Machine-learning estimates, not calculations

ML-estimated r2SCAN+rVV10 run on Pm-3m Fe4N(100)/Pm-3m YMg(100) interface finished: ideal work of separation = 2.83 J/m^2
ML-estimated r2SCAN+rVV10 run on Fm-3m TiN(100) on Fm-3m Ag(111) finished: ideal work of separation = 1.3 J/m^2
ML-estimated r2SCAN+rVV10 run on R-3m Y2C(10-14)/P63/mmc Co(0001) interface finished: ideal work of separation = 2.82 J/m^2
ML-estimated r2SCAN+rVV10 run on P63/mmc Ta4AlC3(0001) on P-3m1 Mg3Nb6O11(0001) (remark: this method failed a lab check: work of separation) finished: ideal work of separation = 1.6 J/m^2
ML-estimated r2SCAN+rVV10 run on Fm-3m Al(110) on C2/m TiO(201) finished: ideal work of separation = 1.88 J/m^2
ML-estimated r2SCAN+rVV10 run on I41/amd YSi2(001) on Fd-3m Si(100) (remark: this method failed a lab check: work of separation) finished: ideal work of separation = 2.99 J/m^2
ML-estimated r2SCAN+rVV10 run on Re(0001)/PtSi(011) stack (remark: this method has passed no lab check, and failed one on pairs that react) finished: ideal work of separation = 3.4 J/m^2
ML-estimated r2SCAN+rVV10 run on R-3c IrF3(10-11)/P42/mmc PtS(101) interface finished: ideal work of separation = 0.94 J/m^2